Calculated results with some random noise added

With approximate HSE06, we obtain for a vacancy on the hafnium site paired with an extra, interstitial hydrogen atom in monoclinic HfO2 (remark: v_Hf(-4) may not be converged) a binding energy of the -3 complex of 2.65 eV.